Rough figures, taken from calculations and perturbed at random

BeO (space group P6_3mc, No. 186), migration of the Cu interstitial, wurtzite, q=+1 by approximate r2SCAN -> ΔE_m for migration in the (0 0 1) plane 0.69 eV
GaP, migration of the vanadium interstitial, q=0, unpaired electrons: 5 by approximate HSE06 -> 3D migration barrier 0.84 eV
GeO2 (space group P4_2/mnm, No. 136), diffusion of Ge-site Sn via Ge vacancies, rutile, q=-4 by approximate HSE06 -> migration energy along [0 0 1] 3.19 eV
C (space group Fd-3m, No. 227), migration of the B interstitial, diamond-cubic, q=-1, unpaired electrons: 2 by approximate r2SCAN -> 3D migration barrier 4.11 eV